Machine-learning estimates, not calculations

1. Ni3B(010) with a Co2MnSi(111) overlayer: ML-r²SCAN+rVV10 work of separation W_sep 4.66 J/m^2
2. Ba3Nb2O8(0001) with an InTe(100) overlayer: ML-r²SCAN+rVV10 (remark: this method failed a lab check: work of separation) work of separation W_sep 0.31 J/m^2